Machine-learning estimates, not calculations

estimated r²SCAN+rVV10 run on Th (100) on a TiH2 (112) substrate finished: work of separation = 2.03 J/m²
estimated r²SCAN+rVV10 run on Al3Sc(111) on TeO2(101) (paratellurite structure) (remark: this method failed a lab check: a work of adhesion's change between two substrates) finished: work of separation = 2.15 J/m²
estimated r²SCAN+rVV10 run on Zn2V2O7 (021) on a Na3PaF8 (110) substrate finished: work of separation = 0.64 J/m²
estimated r²SCAN+rVV10 run on MgCu2 (110) on an AgCd2GaS4 (100) substrate (remark: this method failed a lab check: work of separation) finished: work of separation = 1.63 J/m²
estimated r²SCAN+rVV10 run on Ni3P (100) on an As2O5 (100) substrate (remark: this method failed a lab check: work of separation) finished: work of separation = 2.26 J/m²
estimated r²SCAN+rVV10 run on I4/m Ta4N5(100) on I4/mmm Ba2ZnN2(101) (remark: this method failed a lab check: work of separation) finished: work of separation = 2.31 J/m²
estimated r²SCAN+rVV10 run on VTc (110) on a ZnTe (111)B substrate (remark: this method failed a lab check: work of separation) finished: work of separation = 1.95 J/m²
estimated r²SCAN+rVV10 run on Bi2Ir2O7 (110) on a Cr2AlC (0001) substrate finished: work of separation = 4.18 J/m²